Rough figures, taken from calculations and perturbed at random

[approximate HSE06] θ-Al2O3 (C2/m), F on O's site next to Ga on Al's site: transition level ε(+1/-1) measured from the VBM = 5.25 eV